Crystal & Space group & Theory & Maximum phonon gap width Δω_max [cm⁻¹] \\
\hline
potassium lithium selenide K₃LiSe₂ & #2 & ML-r2SCAN+rVV10 & 77 \\
As₃BaO₈ & #2 & ML-r2SCAN+U & 43 \\
lutetium hafnium oxide Lu₂Hf₄O₉ & #9 & ML-r2SCAN+U & 46 \\
K2CuAuBr6 & I4/mmm & ML-r2SCAN+rVV10 & 54 \\